Rough figures, taken from calculations and perturbed at random

With approximate hybrid DFT (HSE06), we obtain for a defect pair of Mg at the Si position and vanadium at the Si position in 4H-SiC a transition level above valence band (-1/-2) of 2.06 eV. With approximate HSE06, we obtain for the Si vacancy beside a Ge_Si substitution in silicon (remark: the host may rearrange around Ge_Si–v_Si(-2)) a position of the -1/-2 level above the VBM of 0.58 eV. Calculations on Hf replacing an Al atom beside a B atom occupying an Al site in 2H-AlN with approximate HSE06 yield a position of the 0/-1 level above the VBM of 5.36 eV. With approximate HSE06, we obtain for an extra, interstitial H atom in orthorhombic Si2N2O an energy of the +1/-1 transition above the valence band top of 3.4 eV. Calculations on As replacing a B atom next to Si substituting for B in cubic BAs with approximate HSE06 yield a location of ε(+2/+1) above the valence band edge of 0.47 eV. With approximate HSE06, we obtain for a vacancy on the Hf site paired with an extra, interstitial H atom in HfO2 (Pca21) a position of the -1/-3 level above the VBM of 2.01 eV. With approximate HSE06, we obtain for Cd on Ga's site next to Zn on Ga's site in α-GaN a ε(0/-1) − E_V of 0.41 eV. Calculations on a vacancy on the In site in CuAu-I ordered InGaAs2 (an ordered alloy) with approximate HSE06 (remark: v_In can rearrange into a lower defect) yield a -1/-2 ionization level above the VBM of 0.82 eV. Calculations on silicon replacing a gallium atom paired with the indium vacancy in InGaZnO4 (P2/m) (an ordered alloy) with approximate HSE06 (remark: Si_Ga–v_In(+2) can rearrange into a lower defect; the host may rearrange around Si_Ga–v_In(+2); a lower state of Si_Ga–v_In(+2) may be missing; Si_Ga–v_In(+1) can rearrange into a lower defect; the host may rearrange around Si_Ga–v_In(+1); Si_Ga–v_In can rearrange into a lower defect) yield a E(+2/+1) − E_VBM of 0.55 eV. With approximate HSE06, we obtain for C substituting for Al immediately neighbouring C on the Al sublattice in α-Al2O3 (remark: C_Al–C_Al(-4) may not be converged) a ε(-2/-4) referenced to the valence band edge of 5.87 eV. With approximate HSE06, we obtain for the nearest-neighbour pair of a single Be atom replacing C and B at a site normally held by C in C (Fd-3m) a thermodynamic charge transition level (0/-1) from the valence band of 0.96 eV. Calculations on a complex of the oxygen vacancy and a vacant oxygen site in rhombohedral perovskite LaAlO3 with approximate HSE06 yield a +4/+2 thermodynamic level (from VBM) of 3.56 eV. With approximate HSE06, we obtain for interstitial H in cubic ZnS a location of ε(+1/-1) above the valence band edge of 2 eV. With approximate HSE06, we obtain for substitutional phosphorus on the silicon sublattice next to an Y_Zr substitution in zircon, ZrSiO4 a location of ε(+1/0) above the valence band edge of 0.07 eV. Calculations on Hf substituting for La in the first coordination shell of Si occupying one La site in hexagonal La2O3 with approximate HSE06 (remark: the host may rearrange around Hf_La–Si_La(+4)) yield a +4/+2 level, VBM-referenced of 1.52 eV. With approximate HSE06, we obtain for a complex of an Y_Ge substitution and an O vacancy in alpha-quartz GeO2 (P3121) (remark: the host may rearrange around Y_Ge–v_O(-1)) a transition level above valence band (+1/-1) of 3.03 eV. Calculations on Sc at a site normally held by Zr paired with Ga substituting for Zr at nearest-neighbour distance in monoclinic ZrO2 (P21/c) with approximate HSE06 (remark: the host may rearrange around Ga_Zr–Sc_Zr(0)) yield a transition level above valence band (0/-2) of 1.44 eV. With approximate HSE06, we obtain for the 1NN complex of one H atom in an interstitial position with the O-on-S substitution in 2H-WS2 (remark: at or just beyond a band edge in HSE06) a 0/-1 charge-state transition energy above the VBM of 1.6 eV. Calculations on lithium in place of one gallium atom next to titanium on the gallium site in beta-Ga2O3 with approximate HSE06 yield a transition level above valence band (0/-1) of 1.25 eV. Calculations on a complex of one Cd atom in place of a host In atom and Mg at a site normally held by In at nearest-neighbour separation in zinc-blende InP with approximate HSE06 yield a -1/-2 level relative to the VBM of 0.29 eV. Calculations on one B atom in place of a host N atom and one Al atom in place of a host B atom side by side in hexagonal BN with approximate HSE06 (remark: Al_B–B_N(+3) may not be converged) yield a +3/+2 level, VBM-referenced of 0.69 eV. With approximate HSE06, we obtain for a single Sn atom replacing Si immediately neighbouring the O vacancy in α-quartz SiO2 (remark: the host may rearrange around Sn_Si–v_O(-2)) a position of the -1/-2 level above the VBM of 6.96 eV. With approximate HSE06, we obtain for the Ga_Hf-N_O pair in HfZrO4 (Pc) (an ordered alloy) a transition level above valence band (+1/-2) of 2.55 eV. With approximate HSE06, we obtain for the nearest-neighbour pair of a vacancy on the Be sublattice and a vacant Be site in wurtzite BeO (P63mc) (remark: v_Be–v_Be(+1) can rearrange into a lower defect; the host may rearrange around v_Be–v_Be(+1); v_Be–v_Be can rearrange into a lower defect) a location of ε(+1/0) above the valence band edge of 1.33 eV.